formula; space group; system; method; remark; result
Rh alloyed with Co (T = 450 K); -; -; ML-r2SCAN; -; ΔG_seg (bulk → GB) -0.18 eV
BaNaP3O9; P212121; interstitial Ba; ML-HSE06; further charges may be stable; ε(+1/0) − Ev 5.80 eV
HfTaC2; P4/mmm; Ta and Hf on each other's sites, charge: 0; ML-r2SCAN; -; close anti-site pair energy -0.04 eV
Ti alloyed with Rh (T = 400 K); -; -; ML-r2SCAN; -; ΔG_seg (bulk → GB) -0.51 eV
Th₃Zr₇Be₂; R3̄m; neutral V_Th, Th-rich; ML-r2SCAN; -; defect formation energy 2.36 eV
amorphous Ge12Si16Se55S17; -; -; ML-r²SCAN+rVV10; a learned potential made the glass; density 3.35 g/cc
CsCl-type TiTc; -; neutral V_Tc, Tc-rich; ML-r2SCAN; -; defect formation energy 2.72 eV
Rh alloyed with Cd (T = 600 K); -; -; ML-r2SCAN; -; ΔG_seg (bulk → GB) -0.60 eV